Pt5Cu3Be8 (Pm-3m) was studied in ML-DFT-HSE06, where its estimated band gap equals 0.0 eV.
Within ML-r²SCAN with HSE06 band edges, Ta2Ni on ZnO(10-10) (remark: this method failed a lab check) is found to have an electron barrier of -0.2 eV.
Cs2MnCuI6 (P1) was studied in ML-DFT-HSE06, where its estimated band gap equals 0.8 eV.
GdAu5Zn2 (C2) was studied in ML-DFT-r2SCAN, where its phonon-limited resistivity at 300 K equals 26 μΩ cm.
Within ML-DFT-r2SCAN, the Y3AlN2(10-10) surface (P6_3/mmc) is found to have a work function of 2.6 eV.
Within ML-DFT-r2SCAN, Ti3Zn3Co4Ni8 (R-3m) is found to have an estimated band gap of 0.0 eV.
the K6LiSc14P7S14(21-34) surface (R-3) was studied in ML-r²SCAN+rVV10, where its ionization energy equals 4.2 eV.
amorphous Lu0.8Ga0.2O1.5 on 4H-SiC was studied in ML-r²SCAN with hybrid band edges (remark: a learned potential made the glass; this method failed a lab check), where its electron barrier equals -0.1 eV.